Machine-learning estimates, not calculations

BaTe2(112) covered by ScAlN2(010) [wurtzite (10-10)]; ML-predicted r2SCAN+rVV10; work of separation (WoS) 1.09 J/m^2
orthorhombic perovskite-type NaTaO3(001) covered by W(110); ML-predicted r2SCAN+rVV10 (remark: this method failed a lab check: a work of adhesion's change between two substrates); interfacial cleavage energy 1.84 J/m^2
RuO2(100) covered by NbSb2(20-1); ML-predicted r2SCAN+rVV10; work of separation (WoS) 1.57 J/m^2
GeSe(100) covered by GaP(111)A; ML-predicted r2SCAN+rVV10; work of separation (WoS) 0.72 J/m^2
Hf2Te(001) covered by hexagonal C(0001); ML-predicted r2SCAN+rVV10; work of separation (WoS) 0.43 J/m^2
PdCoO2(0001) covered by Sn(100); ML-predicted r2SCAN+rVV10; work of separation (WoS) 3.82 J/m^2
Ba2Nb5O9(001) covered by TiAlN2(001) [rock salt (100)]; ML-predicted r2SCAN+rVV10; work of separation (WoS) 3.18 J/m^2
Zr5Ge3(10-10) covered by NbIr3(110); ML-predicted r2SCAN+rVV10; work of separation (WoS) 5.4 J/m^2
P-3m1 PtS2(0001) on F-43m SiC(111)A; ML-predicted r2SCAN+rVV10; work of separation (WoS) 1.65 J/m^2
β-W(100) covered by ZrB12(100); ML-predicted r2SCAN+rVV10; work of separation (WoS) 7.35 J/m^2
Cu15Si4(110) covered by NbTe4(110); ML-predicted r2SCAN+rVV10; work of separation (WoS) 1.36 J/m^2
Nb5B6(010) covered by NbRu(111); ML-predicted r2SCAN+rVV10; work of separation (WoS) 5.14 J/m^2